{"formula": "ZnAuNi", "sg": "P2₁/m, monoclinic", "case": "(101̄) surface", "xc": "ML-r2SCAN meta-GGA", "surface energy per unit area [J/m2]": 1.2}
{"formula": "C₁₅H₁₈INO", "sg": "P2₁, monoclinic", "xc": "ML-r2SCAN+rVV10", "formation enthalpy [eV per atom]": -0.1}
{"formula": "TlIO₃", "sg": "R3m, rhombohedral", "xc": "ML-r2SCAN meta-GGA", "shear elastic modulus [GPa]": 12}
{"formula": "Co₂MnCr", "sg": "Cmcm, orthorhombic", "xc": "ML-r2SCAN meta-GGA", "B_0 [GPa]": 135}